Machine-learning estimates for materials that may not exist (not first-principles results)

Compound	Space group	Theory	Compression modulus [GPa]
Li2Ca8O9	R-3m	ML-r²SCAN	107